Machine-learning estimates for known or invented materials (not calculations)

a-Ni₇₀Si₂₃N₇ (ρ = 3.217 g/cm³) by ML-r2SCAN+rVV10 (remark: a learned potential made the glass) -> Young's modulus 268 GPa
VW5Cr4 (space group P4/mmm) by ML-r²SCAN -> predicted bandgap energy 0.00 eV
aluminum selenide (Al₂Se₃) (space group Cc), Ti substituting for Al (Ti_Al) by ML-DD-RSH-CAM (remark: further charges may be stable) -> E(0/+) - E_VBM 0.40 eV
Ca₂PtZrTe₆ (calcium platinum zirconium telluride) (space group P2₁/c), temperature: 300 K by ML-r²SCAN -> lattice thermal conductivity κl in the absence of isotopic disorder 1.14 W/(m·K)
CsNaPdBr₂Cl₄ (space group P4̄2m) by ML-r2SCAN+rVV10 -> valence-band hole effective mass 2.53 mₑ
Ba₃SrS₉ (barium strontium sulfide) (space group Cc) by ML-r²SCAN -> static dielectric constant 11.1
a-HfO₂-Lu₂O₃ (molar ratio 74.2:25.8) by ML-r2SCAN with HSE06's shift (remark: a learned potential made the glass; this method failed a lab check) -> predicted optical gap E_opt from Tauc extrapolation 5.47 eV
Nd₂Ni₅B₄ (neodymium nickel boride) (space group C2/m), (110) slab by ML-r²SCAN -> surface energy σ 1.72 J/m2